AsSbSr2Zn (No. 11), for T = 300 K; ML-r2SCAN+rVV10; lattice thermal conductivity 1.80 W/m·K
Au2Ba4BiP (No. 10), for T = 300 K; ML-r2SCAN+rVV10; lattice thermal conductivity 0.88 W/m·K